| Formula | Symmetry | System | Method | Surface energy σ [J/m^2] |
|---|---|---|---|---|
| Ir13Al2 | C2/m | (20-1) surface | ML-r2SCAN meta-GGA | 2.36 |
| Lu15Ta2Si9C4 | R3m | (02-21) surface | ML-r2SCAN meta-GGA | 1.54 |
| GeNi2P (010) | Pbcm | - | ML-r2SCAN meta-GGA | 1.33 |
| CoFe5Ti6 (121) | P2/m | - | ML-r2SCAN meta-GGA | 2.38 |
| Al2CaO6Th (130) | Cmcm | - | ML-r2SCAN meta-GGA | 1.52 |
| dicobalt germanide (101) | Cmcm | - | ML-r2SCAN meta-GGA | 1.39 |
| Au3O6Pb (010) | C2/m | - | ML-DFT (PBEsol) | 0.51 |
| Cu6K4O5 (10-10) | P-62c | - | ML-r2SCAN meta-GGA | 0.36 |
| magnesium oxide (21-30) | P63mc | - | ML-r²SCAN+U | 1.64 |
| C2CoFeLu2 (001) | P-4m2 | - | ML-r2SCAN meta-GGA | 1.93 |
| KF | Cmcm | (010) surface | ML-r2SCAN meta-GGA | 0.27 |
| Ta2Al3 | Fdd2 | (111) surface | ML-r2SCAN meta-GGA | 2.08 |